ML-r2SCAN+rVV10 gives rhombohedral At4CsK2Tl(10-11) in R-3m, rhombohedral a surface energy σ of 0.22 J m-2.
ML-r²SCAN gives orthorhombic Ca2CdPd2(001) in Immm, orthorhombic a surface energy σ of 0.81 J m-2.
ML-GGA-PBEsol predicts that orthorhombic BaBe2O3(110) in Cmc2_1, orthorhombic has a surface energy σ of 0.70 J m-2.
ML-r²SCAN predicts that orthorhombic Fe2N3Si(001) in Cmc2_1, orthorhombic has a surface energy σ of 1.75 J m-2.
ML-r²SCAN gives rhombohedral Pd2Te(10-17) in R3m, rhombohedral a surface energy σ of 0.59 J m-2.
ML-r²SCAN gives orthorhombic Nb3O8Tl(021) in Cmm2, orthorhombic a surface energy σ of 0.71 J m-2.
ML-r²SCAN gives tetragonal Ca5Si4Ta(100) in P4/m, tetragonal a surface energy σ of 0.82 J m-2.
ML-r2SCAN+rVV10 gives rhombohedral MgPb4Se5(02-27) in R-3m, rhombohedral a surface energy σ of 0.43 J m-2.
ML-r²SCAN gives the (130) surface of ZnHgS2 in Pmc21 a surface energy σ of 0.33 J m-2.
ML-r²SCAN predicts that triclinic Al7Be8CuN24Si8(-121) in P1, triclinic has a surface energy σ of 2.21 J m-2.
ML-RPBE gives trigonal AuRhSn2(0001) in P-3m1, trigonal a surface energy σ of 0.74 J m-2.
ML-r²SCAN predicts that the (10-13) surface of TiN in P-3m1 has a surface energy σ of 2.18 J m-2.
ML-r2SCAN+rVV10 gives tetragonal Al2I3P(101) in I-42d, tetragonal a surface energy σ of 0.36 J m-2.
ML-GGA-PBEsol predicts that trigonal Ba2InPd4Sn(0001) in P-3m1, trigonal has a surface energy σ of 0.71 J m-2.
ML-r²SCAN predicts that monoclinic LiNbO6Y2(10-2) in P2_1/c, monoclinic has a surface energy σ of 1.09 J m-2.
ML-r²SCAN predicts that trigonal SSb2Sn2Te4(11-21) in P-3m1, trigonal has a surface energy σ of 0.21 J m-2.
ML-r²SCAN gives tetragonal AgCa4Pd3(103) in P4/mmm, tetragonal a surface energy σ of 0.78 J m-2.
ML-LDA gives hexagonal O2Y3Zn(10-15) in P6_3/mmc, hexagonal a surface energy σ of 1.14 J m-2.
ML-r²SCAN gives trigonal O6RuVY(11-22) in P312, trigonal a surface energy σ of 0.97 J m-2.
ML-r²SCAN gives cubic Al6GaSn(221) in Pm-3, cubic a surface energy σ of 0.73 J m-2.
ML-r²SCAN predicts that the (130) surface of Sr5LaAg6 in Immm has a surface energy σ of 0.58 J m-2.
ML-r2SCAN+rVV10 gives the (0001) surface of Na4BaSb2 in R-3m a surface energy σ of 0.36 J m-2.
ML-r²SCAN predicts that tetragonal Nb4SiZn(310) in P4/mcc, tetragonal has a surface energy σ of 2.51 J m-2.
ML-r²SCAN gives the (110) surface of CaV2O6 in C2/m a surface energy σ of 0.54 J m-2.